All values below are estimates from a machine-learned model of what the named method would give, not calculations or measurements. Some random noise has been added.

For Au(111) on Si-ended X1 oxyorthosilicate-type La2SiO5(010) with Cl impurities at 7.3e14 cm⁻² where the two meet (remark: not checked against measurements), the estimated r2SCAN relaxed work of separation (cost per unit area of detaching the film, with the impurity on the more favourable face) is 0.3 J/m².
The table lists the estimated r2SCAN segregation energy per dopant atom for N substituting for Si at the interface of Er on Si(111) (remark: an idealized interface) as -2.3 eV.
For a single Au interstitial at the junction of Ba and Si(001) (remark: an idealized interface), the segregation energy per atom (most stable interface position minus a position inside the semiconductor) at the estimated r2SCAN level of theory is -4.3 eV.
For the nearest-neighbour pair of the Sb-on-W substitution and the Mo_W substitutional defect in bulk 2H-WSe2, the estimated HSE06 association energy (energy released on pairing, with all species neutral) is about 0.76 eV.
The binding energy (cost of moving the two defects far apart, all species neutral) that estimated HSE06 assigns to the nearest-neighbour pair of one Au atom in an interstitial position and interstitial Zr in silicon is about 1.2 eV.
The estimated r2SCAN+rVV10 number for the relaxed work of adhesion of an overlayer of Rh(001) on CaTiO3(100) (orthorhombic perovskite structure) with 13.5 Mg atoms per square nanometre at the buried interface (remark: this method failed a lab check: a work of adhesion's change between two substrates) is 1.5 J/m2.
The value we adopt for the estimated HSE06 binding energy (cost of moving the two defects far apart, all species neutral) of an extra S atom on the monolayer next to the Se-on-S substitution in monolayer WS2 is 0.55 eV.
For the pairwise binding energy for a complex of the Nb_i defect and the S_i defect at nearest-neighbour separation in GaAs (remark: all defects neutral), the estimated HSE06 value is 1.33 eV.
Going by estimated r2SCAN, the work of separation for Mo(110) in contact with CrB-type NbB(010) across an interface containing 1.1e15 F atoms per square centimetre (remark: not checked against measurements) should be 0.98 J/m².
Going by estimated r2SCAN, the segregation energy (minimum dopant energy over interface sites minus its energy within the semiconductor) for one Fe atom in an interstitial position at the plane of contact between Hf and Ge(110) (remark: an idealized interface) should be -2.5 eV.
As for a single Cu interstitial next to Cr substituting for B in BN (P63/mmc) (remark: all defects neutral), the pair binding energy with estimated HSE06 comes out at 1.60 eV.
The estimated r2SCAN segregation energy (negative when the best interface site is more stable than a site inside the semiconductor) for Sb on the Si sublattice where PdGa meets Si(111) (remark: an idealized interface) is about -1.2 eV.
For reference, the estimated HSE06 pair binding energy (neutral charge states, negative if unbound) for the Sn_Sr substitutional defect in the first coordination shell of a vacancy on the Ti sublattice in SrTiO3 is 4.6 eV.
Estimated film-substrate work of separation (including relaxation, with the impurity remaining on the surface where it is more stable) for Ti-ended Ti2AlC(0001) (211 MAX structure) covered first with 7.2e14 O atoms per square centimetre and then with TiN(001) (remark: this method has passed no lab check, and failed one on pairs that react) (estimated r2SCAN+rVV10): 1.23 J/m².
Going by estimated r2SCAN+rVV10, the relaxed work of adhesion for a layer of Sn(100) on a substrate of CaF2(111) (fluorite structure) with an amount of B equivalent to 0.58 ML sandwiched between them (remark: this method failed a lab check: a work of adhesion's change between two substrates) should be 0.1 J/m2.
For an interface holding 3.4e14 N atoms per square centimetre between In(101) and baddeleyite-type ZrO2(111) (remark: this method failed a lab check: a work of adhesion's change between two substrates), estimated r2SCAN+rVV10 gives the relaxed separation energy per unit area as 0.76 J/m².
